Machine-learning estimates, not calculations

surrogate r2SCAN+rVV10 predicts that zinc(0001) with a TbHg(100) overlayer has a separation work of 2.06 J m⁻².